According to ML-r²SCAN+rVV10, CH3N4NaO2 (space group No. 14) has an elastic stiffness C33 of 55 GPa.